Machine-learning estimates, not calculations

| compound | method | remark | interfacial work of separation [J m⁻²] |
|---|---|---|---|
| Pt₂Ge(101̄1)/SiC₂N₄(100) junction | ML-predicted r2SCAN+rVV10 | this method failed a lab check: work of separation | 0.9 |